Output of a DFT surrogate for real and hypothetical materials:

ML-r²SCAN on a learned potential's paths run on orthorhombic scandium nickel arsenide Sc2NiAs2 (Immm, #71), As diffusing interstitially, path: the easiest finished: migration energy = 0.7 eV
ML-r²SCAN+rVV10 on a learned potential's paths run on monoclinic silver bismuth tin selenide AgBiSn2Se4 (P2/m, #10), Bi diffusing interstitially, path: the easiest finished: migration energy = 0.5 eV
ML-r²SCAN on a learned potential's paths run on triclinic ordered AuIn0.8Al0.2 (P1, #1), vacancy-mediated Al self-diffusion, path: the easiest finished: migration energy = 1.4 eV
ML-r²SCAN on a learned potential's paths run on triclinic intermetallic RhPd7Cu4 (P-1, #2), vacancy-mediated Rh self-diffusion, path: the easiest finished: migration energy = 1.4 eV
ML-r²SCAN on a learned potential's paths run on monoclinic palladium indium arsenide Pd3InAs3 (Pm, #6), vacancy-mediated As self-diffusion, path: the easiest finished: migration energy = 0.8 eV
ML-HSE06 on a learned potential's paths run on Sr2Ag2NiO2Se2 (I4/mmm), Ag migration by the interstitial mechanism, charge: 1, path: the easiest finished: migration energy = 0.0 eV
ML-HSE06 on a learned potential's paths run on La3Al3MoN18 (P42/m), La migration by the vacancy mechanism, charge: 2, path: the easiest finished: migration energy = 2.4 eV
ML-HSE06 on a learned potential's paths run on cubic calcium sulfide CaS (F-43m, #216), vacancy-mediated Ca self-diffusion, ion charge: 2, path: the easiest finished: migration energy = 0.8 eV
ML-r²SCAN+U on a learned potential's paths run on orthorhombic W2Mn2ZnSr3O12 (Pbam, #55), vacancy-mediated O self-diffusion, ion charge: -2, path: the easiest finished: migration energy = 0.8 eV
ML-r²SCAN on a learned potential's paths run on tetragonal intermetallic FeAu2Al2 (I4/mmm, #139), Au diffusing interstitially, path: the easiest finished: migration energy = 0.3 eV
ML-r²SCAN on a learned potential's paths run on cubic In8SbN7 (F-43m, #216), In diffusing interstitially, ion charge: 3, path: the easiest finished: migration energy = 0.8 eV
ML-r²SCAN+rVV10 on a learned potential's paths run on orthorhombic calcium gadolinium copper sulfide CaGdCuS3 (Cmcm, #63), Gd diffusing interstitially, ion charge: 2, path: the easiest finished: migration energy = 1.3 eV
ML-HSE06 on a learned potential's paths run on monoclinic sodium zirconium telluride Na2ZrTe3 (C2/m, #12), Zr diffusing interstitially, ion charge: 2, path: the easiest finished: migration energy = 1.2 eV
ML-HSE06 on a learned potential's paths run on cubic thallium vanadium oxide Tl5V3O12 (Ia-3d, #230), vacancy-mediated Tl self-diffusion, ion charge: 3, path: the easiest finished: migration energy = 0.9 eV
ML-HSE06 on a learned potential's paths run on monoclinic thallium zirconium sulfide TlZr5S6 (P21/m, #11), S diffusing interstitially, path: the easiest finished: migration energy = 1.2 eV
ML-r²SCAN on a learned potential's paths run on CaSiO3 (Pnma), O migration by the vacancy mechanism, charge: -2, path: the easiest finished: migration energy = 0.7 eV
ML-r²SCAN on a learned potential's paths run on cubic vanadium cobalt nitride V4Co2N (Fd-3m, #227), vacancy-mediated N self-diffusion, path: the easiest finished: migration energy = 3.3 eV
ML-HSE06 on a learned potential's paths run on cubic strontium selenide SrSe (Fm-3m, #225), vacancy-mediated Se self-diffusion, ion charge: -2, path: the easiest finished: migration energy = 1.8 eV
ML-HSE06 on a learned potential's paths run on Ba2As2O5 (P21/c), Ba migration by the vacancy mechanism, charge: 2, path: the easiest finished: migration energy = 0.9 eV
ML-HSE06 on a learned potential's paths run on tetragonal ordered Ca0.75Sr0.25SnO3 (I4mm, #107), vacancy-mediated Ca self-diffusion, ion charge: 2, path: the easiest finished: migration energy = 2.3 eV
ML-r²SCAN on a learned potential's paths run on Ti3GeC2 (P63/mmc), Ti migration by the interstitial mechanism, path: the easiest finished: migration energy = 1.5 eV
ML-r²SCAN+U on a learned potential's paths run on LaPO3 (P21/c), O migration by the interstitial mechanism, charge: -2, path: the easiest finished: migration energy = 0.5 eV
ML-HSE06 on a learned potential's paths run on Rb2PbUO6 (Fm-3m), U migration by the vacancy mechanism, charge: 2, path: the easiest finished: migration energy = 3.2 eV
ML-HSE06 on a learned potential's paths run on chalcopyrite InAgTe2, Ag diffusing interstitially, ion charge: 1, path: the easiest finished: migration energy = 0.2 eV